Values estimated by a neural network for known or invented materials.

formula & symmetry & theory & predicted VBM–CBM gap [eV] \\
\hline
Br1 F1 N2 Ti2 & P4/nmm & ML-G0W0 with spin-orbit coupling & 1.52 \\